compound	symmetry	system	functional	remark	result
Hf₃InO (111)	Pm3̄m, #221	-	ML-DFT-r2SCAN	-	work function 4.23 eV
Ba₂GeTe₂Se₂	P2₁/m, #11	F-for-Te substitution	ML-r2SCAN+rVV10 with HSE06 band edges	further charges may be stable	transition level above valence band (+1/0) 0.69 eV